Output of a DFT surrogate (not simulated directly)

| Crystal | Symmetry | System | Method | Remark | (0/-) thermodynamic transition level above the valence band edge [eV] |
|---|---|---|---|---|---|
| AgBiSCl2 | Cmcm | S on the Cl site (S_Cl) | ML-r2SCAN with HSE06 band edges | further charges may be stable | 0.24 |